{"compound": "W2NFe2B5", "space_group": "Imm2, No. 44", "method": "ML-DFT (r2SCAN)", "compression modulus [GPa]": 299}
{"compound": "Pt3Ca2O8", "space_group": "R-3m, No. 166", "system": "F_O", "method": "ML-hybrid DFT (HSE06)", "remark": "further charges may be stable", "(1+/0) level relative to the valence band maximum [eV]": 1.29}
{"compound": "Si0.75Ge0.15625Sn0.09375/Si0.96875Ge0.03125 on ZnSe0.8125Te0.1875(110)", "method": "ML-HSE06 + SOC", "remark": "this method failed a lab check", "ΔE_c (Si0.96875Ge0.03125 relative to Si0.75Ge0.15625Sn0.09375) [eV]": -0.18}
{"compound": "lithium nitride hydride", "space_group": "I41/a, No. 88", "system": "N diffusion via vacancies, ion charge: -3, path: the easiest", "method": "ML-HSE06 on a learned potential's paths", "migration barrier [eV]": 1.80}